Estimated by a model fitted to DFT

SiC (F-43m), Ta migration by the interstitial mechanism, 3C, charge 0 by ML-predicted r²SCAN → migration barrier 1.56 eV
α-aluminum oxide (R-3c), Sn-C pair (Sn$_\text{Al}$–C$_\text{O}$) by surrogate HSE (remark: shallow levels aren't counted) → transition level above valence band (+1/0) 2.84 eV
ordered Hf$_{0.5}$Zr$_{0.5}$O$_{2}$ (Pc), Ta-B pair (Ta$_\text{Hf}$–B$_\text{Zr}$), chemically ordered alloy by ML-HSE (remark: shallow levels aren't counted) → transition level above valence band (0/-1) 4.88 eV
baddeleyite-type hafnia, H-Li pair (H$_\text{i}$–Li$_\text{Hf}$) by surrogate HSE → binding energy (positive if they attract) (Fermi level at the conduction band's bottom) -0.28 eV
wurtzite GaN (P63mc), Li on Ga's site next to Sr on Ga's site by ML-HSE → binding energy (positive if they attract) (Li_Ga(-2) + Sr_Ga(-1) → Li_Ga–Sr_Ga(-3)) -0.73 eV